Surrogate-model predictions

ML-predicted HSE06 predicts that the 1NN complex of B occupying one Si site with interstitial Li in diamond cubic Si (space group Fd-3m) has a binding energy with pair and constituents neutral of 1.48 eV. surrogate HSE06 gives S on the N sublattice with a single Sr atom replacing Ga as its nearest neighbour in wurtzite GaN (space group P63mc) a binding energy (positive if they attract) (S_N(+1) + Sr_Ga(0) → S_N–Sr_Ga(+1)) of 0.14 eV. ML-predicted HSE06 predicts that gallium substituting for germanium next to gallium at a germanium site in quartz-type GeO2 has a binding energy (positive if they attract) (Fermi level at the host's own trapped hole's level) of 0.71 eV. surrogate HSE06 gives an Al atom at an interstitial site paired with a Na atom at an interstitial site in zinc-blende AlAs a binding energy (positive if they attract) (Fermi level at the valence band's top) of -1.08 eV. surrogate HSE06 predicts that the 1NN complex of Ga at a site normally held by In with interstitial Fe in bixbyite In2O3 has a binding energy of the pair in charge state +3 of 0.51 eV. estimated HSE06 predicts that the Hf_Al-Mn_i complex in sapphire (Al2O3) has an energy gain upon Hf_Al(0) + Mn_i(0) → Hf_Al–Mn_i(0) of 1.4 eV. ML-estimated HSE06 gives an interstitial N atom and an interstitial Ga atom on neighbouring sites in β-Ga2O3 a binding energy (positive if they attract) (Fermi level at the host's own trapped hole's level) of -1.83 eV. surrogate HSE06 gives a nearest-neighbor pair of a Mn_i interstitial and Ti replacing a Ce atom in ceria (CeO2) (space group Fm-3m) a binding energy of the pair in charge state +3 of 1.34 eV. ML-predicted HSE06 predicts that the Sb_Al-C_i complex in rhombohedral LaAlO3 has a binding energy (Fermi level at the valence band's top) of -1.6 eV. surrogate HSE06 predicts that a complex of the H_i defect and the As_Zn substitutional defect at nearest-neighbour separation in zincite (ZnO) has an association energy for As_Zn(+1) + H_i(+1) + 2 e⁻ → As_Zn–H_i(0) of 0.14 eV. surrogate HSE06 predicts that Ag on La's site next to B on La's site in A-La2O3 has a binding energy at E_F = mid-gap of 0.39 eV. ML-predicted HSE06 gives Y replacing a Hf atom next to a N atom at an interstitial site in monoclinic HfO2 (space group P21/c) a binding energy (positive if they attract) (Y_Hf(-1) + N_i(+2) → Y_Hf–N_i(+1)) of 0.77 eV. surrogate HSE06 predicts that Fe on In's site next to interstitial F in InGaZnO4 (space group P2/m) (an ordered alloy) has a binding energy (positive if they attract) (between neutral defects) of 0.45 eV. ML-HSE06 predicts that a complex of S at an O site and the O vacancy in rock-salt MgO has a binding energy associated with S_O(0) + v_O(0) → S_O–v_O(0) of 0.2 eV. ML-HSE06 predicts that an extra, interstitial Cr atom beside Si on the Ga site in In0.5Ga0.5As, with In and Ga in alternate (001) planes (the real alloy is mostly random) has a binding energy (positive if they attract) (Si_Ga(+1) + Cr_i(+1) → Si_Ga–Cr_i(+2)) of -0.26 eV. estimated HSE06 predicts that Mn on Zr's site next to W on Hf's site in HfZrO4 (space group Pc) (an ordered alloy) has a binding energy of the +3 complex of -0.05 eV. estimated HSE06 gives substitutional P on the Al sublattice beside substitutional As on the N sublattice in wurtzite AlN a binding energy for As_N(0) + P_Al(+2) → As_N–P_Al(+2) of 0.88 eV. ML-HSE06 predicts that Al on Si's site next to Nb on Si's site in α-quartz SiO2 has a binding energy (positive if they attract) (Al_Si(-1) + Nb_Si(+1) → Al_Si–Nb_Si(0)) of 1.14 eV. surrogate HSE06 gives the La-on-Si substitution as a nearest neighbour of one Ti atom in place of a host Si atom in orthorhombic Si2N2O an energy released by the reaction La_Si(0) + Ti_Si(0) → La_Si–Ti_Si(0) of 0.54 eV. ML-estimated HSE06 gives a complex of Ge at a Sc site and interstitial Fe in cubic Sc2O3 (space group Ia-3) a stabilization energy of the pair in Ge_Sc(+1) + Fe_i(+3) → Ge_Sc–Fe_i(+4) of -0.32 eV. ML-estimated HSE06 predicts that the 1NN complex of Ga occupying one Be site with the Zn_Be substitutional defect in wurtzite BeO has a defect-pair binding energy for Ga_Be(-1) + Zn_Be(-2) → Ga_Be–Zn_Be(-3) of -0.01 eV. estimated HSE06 gives As at a Si site paired with Se replacing a Si atom in 4H-SiC a binding energy (positive if they attract) (As_Si(+1) + Se_Si(0) + 2 e⁻ → As_Si–Se_Si(-1)) of 0.33 eV. ML-estimated HSE06 gives one Fe atom in place of a host Sn atom adjacent to a single Ca atom replacing Sn in rutile SnO2 a pair binding energy at total charge -1 of 1.06 eV. ML-predicted HSE06 gives I occupying one S site in the first coordination shell of substitutional Si on the Mo site in 2H-MoS2 (space group P63/mmc) a binding energy for all-neutral constituents of 1.8 eV. ML-HSE06 predicts that a complex of Sc on the W site and a V_S vacancy in bulk 2H-WS2 has a binding energy at E_F = mid-gap of 0.43 eV. surrogate HSE06 predicts that the Cu_i-Mn_i complex in diamond (C) has a binding energy of the pair in charge state +2 of 0.32 eV. surrogate HSE06 predicts that the Fe_Zr-Be_i pair in monoclinic ZrO2 (space group P21/c) has a binding energy (positive if they attract) (Fermi level at mid-gap) of 1.03 eV. ML-estimated HSE06 predicts that the V_As defect adjacent to one Sb atom in place of a host B atom in c-BAs has a binding energy (positive if they attract) (Sb_B(+1) + v_As(-1) → Sb_B–v_As(0)) of 3.6 eV. ML-HSE06 gives the 1NN complex of K at a site normally held by Cu with the O-on-Cu substitution in cuprite Cu2O a complex binding energy with E_F at mid-gap of 1.16 eV. estimated HSE06 predicts that a complex of one C atom in place of a host P atom and Lu on the In sublattice at nearest-neighbour separation in zinc-blende InP (space group F-43m) has a neutral-state association energy of 0.11 eV. surrogate HSE06 gives the Be_Zn-H_i complex in zinc-blende ZnS a binding energy, neutral complex from neutral partners of 0.37 eV. ML-predicted HSE06 gives the nearest-neighbour configuration of the F-on-Si substitution and the N-on-Si substitution in zinc-blende SiGe (space group F-43m) (an ordered alloy) a defect-pair binding energy for F_Si(+1) + N_Si(0) → F_Si–N_Si(+1) of 1.14 eV.